Properties predicted by machine learning

The (010) face of Pr2HfS5 (space group No. 62) was studied in an ML model of the study of adsorption in HSE06 (starting from r2SCAN's structures), where its E_ads(O) from HSE06 equals 1.05 eV. Within ML-r2SCAN+rVV10, BaSrZn2Se4 (space group No. 62) is found to have a modulus of rigidity (G) of 23.7 GPa. Rb2Cu2CeSe4 (space group Immm) was studied in ML-r2SCAN+rVV10, where its hole effective mass mp* equals 1.26 mₑ. Within ML-r2SCAN with HSE06's shift, amorphous Ta54Pb46 oxynitride with 30% N (remark: a learned potential made the glass; this method failed a lab check) is found to have an estimated optical band gap (Tauc) of 3.14 eV. bilayer AlGeTe3 was studied in ML-r2SCAN+rVV10 (remark: this method failed a lab check), where its W_sep equals 0.249 J/m^2. Within ML-HSE06 hybrid DFT, substitutional Fe on the P site in P2O5 (space group No. 62) (remark: further charges may be stable) is found to have a (0/−) level relative to the valence band maximum of 2.13 eV. Within ML-r2SCAN meta-GGA, the W–CdS(10-10) interface is found to have an interfacial energy σ of 1.57 J/m^2. Within ML-HSE06+SOC, Zn0.5625Cd0.4375Se/InP on Zn0.625Cd0.375Se(001) (remark: this method failed a lab check) is found to have a conduction band offset ΔEc (positive if lower in Zn0.5625Cd0.4375Se) of 0.02 eV. Within ML-r2SCAN+rVV10 with HSE06 band edges, the IrO2(110)/MgSiN2(010) interface (remark: this method failed a lab check) is found to have an n-type Schottky barrier height of 3.86 eV. Fe and Sr on each other's sites in SrFe6Ge6 (space group P6/mmm) (charge: 0) was studied in ML-r2SCAN meta-GGA, where its formation energy of a close antisite pair equals 2.70 eV. A neutral vacancy on the In sublattice in BaSnIn2Se6 (space group No. 1) (under indium-rich conditions) was studied in ML-r2SCAN meta-GGA, where its E_f equals 3.25 eV. AgCaVO4 (space group No. 82) was studied in ML-HSE06 hybrid DFT, where its optical dielectric constant equals 3.43. Cu(001)/MgF2(100) (rutile type) was studied in ML-r2SCAN+rVV10 (remark: this method failed a lab check), where its ideal work of separation equals 0.38 J/m^2. Within ML-r2SCAN+rVV10, single-layer ZrS3 in contact with Ru(10-10) is found to have a rigid work of separation of 4.43 J/m^2. melt-quenched amorphous silicon aluminum oxynitride (Si0.87Al0.13O1.712N0.149) was studied in ML-r2SCAN meta-GGA (remark: a learned potential made the glass), where its energy of formation per atom equals -2.74 eV/atom. SrZnGa2S5 (space group No. 4) was studied in ML-r2SCAN meta-GGA, where its ΔEf equals -1.23 eV/atom. The (11-20) face of La3BO6 (space group No. 156) was studied in ML-r2SCAN meta-GGA, where its VBM depth below vacuum equals 4.50 eV. Within ML-r2SCAN meta-GGA, the Bi–Sr antisite pair in Sr2BiO2(PO4) (space group No. 36) (charge: 0) is found to have a formation energy of a close antisite pair of 0.86 eV. Within ML-HSE06+SOC, the junction between GaAsSb (81.25% Sb) and InGaP (93.75% In), strained to In0.8125Ga0.1875P (001) (remark: this method failed a lab check) is found to have a conduction band offset ΔEc (positive if lower in GaAs0.1875Sb0.8125) of -0.42 eV. A H interstitial in ZnP2S6 (space group No. 15) (in the growth regime where the defect forms most readily) was studied in ML-r2SCAN with HSE06 band edges (remark: further charges may be stable), where its defect formation energy at mid-gap equals 1.34 eV. β-YInO3/β-Al0.25Ga1.75O3 on β-AlGaO3(001) was studied in an ML model of a dielectric-dependent hybrid+SOC (remark: this method failed a lab check), where its valence band offset ΔEv (positive if lower in β-Al0.25Ga1.75O3) equals 0.49 eV. glassy Y2O3–CaO (37.9 mol% Y2O3, 62.1 mol% CaO) was studied in ML-r2SCAN meta-GGA (remark: a learned potential made the glass), where its static dielectric constant equals 16.0. Within ML-r2SCAN meta-GGA, Cu2Sb on GaN(0001) is found to have an interfacial energy σ of 1.36 J/m^2. Within ML-r2SCAN+U, La4Zn3O9 (space group No. 9) is found to have a ΔEf of -2.93 eV/atom. Within ML-r2SCAN meta-GGA, HgNiP2O7 (space group No. 15) is found to have an average electron effective mass of 0.60 mₑ. The W–Gd antisite pair in Gd2W3O12 (space group No. 198) (charge: 0) was studied in ML-r2SCAN meta-GGA, where its formation energy of a close antisite pair equals 5.22 eV. Within ML-r2SCAN+rVV10, Cs4KNaAg6P4 (space group No. 166) is found to have an isotropic average of the lattice thermal conductivity tensor at room temperature without isotopic disorder (phonon Boltzmann equation, r2SCAN meta-GGA) of 0.69 W/m-K. The (100) surface of Ta2Os4ZnBi (space group P4/mmm) was studied in ML-r2SCAN meta-GGA, where its E_vac − EF equals 4.51 eV. The (321) face of Nb6PdGa (space group No. 200) was studied in ML-r2SCAN meta-GGA, where its specific surface energy equals 2.34 J/m^2. the junction between AlGaAs (75% Al) and AlAs, strained to GaAs (110) was studied in ML-HSE06+SOC (remark: this method failed a lab check), where its conduction band offset ΔEc (positive if lower in Al0.75Ga0.25As) equals -0.14 eV. Rb2SrSn2Se4 (space group C2/m) was studied in ML-HSE06 hybrid DFT, where its estimated band gap Eg equals 1.18 eV. Within ML-r2SCAN+U, the (111) face of HCoO2 (space group No. 131) is found to have a specific surface energy of 1.00 J/m^2.